# A fitted model's guesses for materials that may not exist (not simulated directly)

* 3C-Ag, dilute Mg impurity: ML-r2SCAN enthalpy of dissolution of the solute from its elemental form -0.55 eV
* amorphous Fe64Zr36 oxide: ML-r2SCAN (remark: a learned potential made the glass) low-frequency dielectric constant 19.0
* single-layer platinum ditelluride/zirconium silicon selenide interface: ML-r2SCAN+rVV10 with HSE06 band edges (remark: this method failed a lab check) Schottky barrier Φ$_{n}$ 0.92 eV
* Ga$_{7}$In$_{8}$BiSb$_{16}$ (space group P1): ML-HSEsol estimated band gap 0.27 eV
* BaCa$_{3}$FeCoN$_{4}$ (space group P-1), neutral barium vacancy, Ba-rich regime: ML-r2SCAN E$_{form}$ 2.94 eV
* Hf$_{2}$MoPd (space group P-4m2): ML-r2SCAN+rVV10 estimated band gap 0.00 eV
* non-crystalline Al-Ba-Si-O (cation ratio Al:Ba:Si = 64:20:16): ML-r2SCAN with HSE06's shift (remark: a learned potential made the glass; this method failed a lab check) estimated optical gap E$_{opt}$ from Tauc extrapolation 5.83 eV
* Mg2Cd4Ge3 (space group Immm): ML-r2SCAN+rVV10 E$_{f}$ 0.01 eV atom⁻¹
* La2TmTi3Mn6Ge6C3 (space group P4/mmm): ML-r2SCAN bulk elastic modulus 103 GPa
* non-crystalline Al-La-Hf-O (cation ratio Al:La:Hf = 50:26:24): ML-r2SCAN (remark: a learned potential made the glass) low-frequency dielectric constant 15.5
* Ag2PdF4 (space group I4/mmm): ML-r2SCAN hole effective mass 3.03 m₀
* zinc telluride/MgSe$_{0.3125}$Te$_{0.6875}$ heterostructure grown on ZnSe(001): ML-HSE06 + spin-orbit coupling (remark: this method failed a lab check) CBO (second layer − the first layer) -0.36 eV
* Ba$_{2}$OS (space group Cmc2$_{1}$): ML-r2SCAN+rVV10 hole effective mass 1.58 m₀
* SrAu2SnSe4 (space group I222), Al on Sn's site, in the growth that favours it most: ML-r2SCAN+rVV10 with HSE06 band edges (remark: further charges may be stable) formation energy for E$_{F}$ in the middle of the band gap -0.31 eV
* stack with a mixed oxide of boron (50%) and dysprosium (50%) between amorphous SiO$_{2}$ and amorphous HfO$_{2}$: ML-r2SCAN (remark: a learned potential made the glass; this method failed a lab check; the HfO2 is largely crystalline) ΔV$_{th}$ -0.260 V
* RbLuCdTe$_{3}$ (space group Cmcm): ML-r2SCAN E$_{f}$ -1.23 eV atom⁻¹
* non-crystalline Ta-Zn-Si-Y-O (cation ratio Ta:Zn:Si:Y = 74:12:9:5): ML-r2SCAN+rVV10 (remark: a learned potential made the glass) density ρ 6.95 g/cm^3
* In$_{0.375}$Ga$_{0.625}$As$_{0.875}$Sb$_{0.125}$/Cd$_{0.875}$Mg$_{0.125}$S$_{0.625}$Se$_{0.375}$ heterostructure grown on InP(110): ML-HSE06 + spin-orbit coupling (remark: this method failed a lab check) CBO (second layer − the first layer) 0.10 eV
* rock salt-structured strontium oxide (001) with a gold (001) overlayer: ML-r2SCAN+rVV10 with HSE06 band edges Schottky barrier Φ$_{n}$ 3.03 eV
* Sr$_{2}$PtO$_{4}$ (space group Cmce), strontium self-interstitial: ML-HSE06 (remark: further charges may be stable) (0/+1) level relative to the valence band maximum 1.65 eV
* SrAl$_{3}$In$_{3}$SnTe$_{8}$ (space group P1): ML-r2SCAN rigidity modulus 12.5 GPa
* In$_{0.5625}$Ga$_{0.4375}$As$_{0.25}$P$_{0.75}$/Al$_{0.5625}$Ga$_{0.4375}$As$_{0.375}$Sb$_{0.625}$ heterostructure grown on InP(001): ML-HSE06 + spin-orbit coupling (remark: this method failed a lab check) CBO (second layer − the first layer) 0.69 eV
* HfMoAs$_{4}$ (space group Cm): ML-r2SCAN estimated band gap 0.00 eV
* amorphous As33La5Sb9Se53: ML-r2SCAN+rVV10 (remark: a learned potential made the glass) formation energy per atom (E$_{form}$) -0.19 eV atom⁻¹